Machine-learning estimates, not calculations

barium bromide (100) [Pnma]/calcium pyrovanadate (100) [P-1] interface
functional: surrogate r2SCAN+rVV10
work of separation: 0.66 J/m^2

iridium monosilicide (101) [Pnma]/Gd2BiO2(001) [I4/mmm] interface
functional: surrogate r2SCAN+rVV10
work of separation: 2.8 J/m^2

Pm-3m KMgF3(100) on I4/mcm Ba3TiS5(001)
functional: surrogate r2SCAN+rVV10
work of separation: 0.61 J/m^2

lead sulfide (100) [Fm-3m]/PdP2O6(010) [Pmna] interface
functional: surrogate r2SCAN+rVV10
work of separation: 0.55 J/m^2